Machine-learning estimates, not calculations

Formula; Functional; Remark; Work of separation (WoS) [J/m2]
Cmcm YGe3(010)/I4/mmm TaNi2(110) interface; ML-estimated r2SCAN+rVV10; -; 3.97
P4/nmm TaMoN(001)/F-43m LiAlSi(100) interface; ML-estimated r2SCAN+rVV10; this method failed a lab check: work of separation; 1.66